Surrogate-model predictions for real and hypothetical materials (not simulated directly).

At the ML-r²SCAN level, CaNi3CoC in P6/mmm shows a Drude plasma frequency of 2.14 eV.
According to ML-r²SCAN, MgTi2Ir8 in C2/m, No. 12 has a Drude plasma frequency of 3.15 eV.
According to ML-r²SCAN, Nb7VNi3Ir in Fmmm has a Drude plasma frequency of 3.75 eV.
According to ML-r²SCAN, Ge2IrC2 in Pnnm has a Drude plasma frequency of 4.29 eV.
At the ML-r²SCAN level, SrCoAuGa2 in C2/m shows a Drude plasma frequency of 2.50 eV.
At the ML-r²SCAN level, Ca3InAl3 in C2/m, No. 12 shows a Drude plasma frequency of 2.90 eV.
At the ML-r²SCAN level, Sr2Y3Al4Ga3Si3Au4 in Cmmm, No. 65 shows a Drude plasma frequency of 3.50 eV.
At the ML-r²SCAN level, AgZn2PdAl in P21/m, No. 11 shows a Drude plasma frequency of 6.24 eV.
According to ML-r²SCAN, Hf2In3Ge4Rh3Au in Pm, No. 6 has a Drude plasma frequency of 3.36 eV.
According to ML-r²SCAN, Hf2Ni3Cu2 in C2/m, No. 12 has a Drude plasma frequency of 3.79 eV.
According to ML-r²SCAN, CaAu3HgBi in P-31m, No. 162 has a Drude plasma frequency of 4.73 eV.
At the ML-r²SCAN level, Tm5Pb3Ge in P63/mcm, No. 193 shows a Drude plasma frequency of 2.14 eV.